Rough figures, taken from calculations and perturbed at random.

Note that the approximate r²SCAN segregation energy (from the interior of Si0.75Ge0.25) for C in place of Ge or Si at the interface of Si on Si0.75Ge0.25(001) (1.66×10¹⁴ per cm²) (remark: the alloy is an ordered stand-in) is -0.05 eV.
When Cl as an interstitial at the interface of Si0.75Ge0.25 on Si(001) (1.69×10¹⁴ per cm²) (remark: the alloy is an ordered stand-in) is treated with approximate r²SCAN, the segregation energy (from the interior of Si0.75Ge0.25) is -0.03 eV.
The approximate HSE value of the segregation energy (from the interior of Si0.75Ge0.25) for Sb in place of Ge or Si at the interface of Si0.75Ge0.25 on Si(110) (1.19×10¹⁴ per cm²) (remark: the alloy is an ordered stand-in) is about 0.02 eV.
For substitutional Tl on Ge or Si sites at the Ge/Si(110) interface (0.8·10¹⁴ at./cm²), the segregation energy (from the interior of Si) at the approximate r²SCAN level of theory is -0.27 eV.
The table lists the approximate HSE segregation energy (from the interior of Si) for Bi_Ge or Bi_Si at the Si0.5Ge0.5/Si(110) interface (1.19·10¹⁴ at./cm²) (remark: the alloy is an ordered stand-in) as 0.06 eV.
For phosphorus occupying the arsenic site at the boundary between the In0.5Al0.5As layer and the underlying In0.5Ga0.5As(001) (0.72·10¹⁴ at./cm²), we find the approximate r²SCAN segregation energy (from the interior of In0.5Ga0.5As) to be about -0.1 eV.
Note on Li_i at the Ge/Si(110) heterointerface (0.8·10¹⁴ at./cm²): segregation energy (from the interior of Si) with approximate r²SCAN is -0.10 eV.
In the approximate HSE description of tin substituted for aluminum or gallium at the interface between Al0.25Ga0.75N and the GaN(0001) substrate (2.85·10¹⁴ at./cm²), the segregation energy (from the interior of Al0.25Ga0.75N) is -0.17 eV.
The segregation energy (from the interior of Si) obtained with approximate HSE for substitutional Mg on Ge or Si sites at the Ge/Si(110) interface (1.59·10¹⁴ at./cm²) is -0.99 eV.
The segregation energy (from the interior of GaAs) that approximate r²SCAN assigns to nitrogen occupying the arsenic site at the boundary between the AlAs layer and the underlying GaAs(001) (1.56·10¹⁴ at./cm²) is about -1.33 eV.
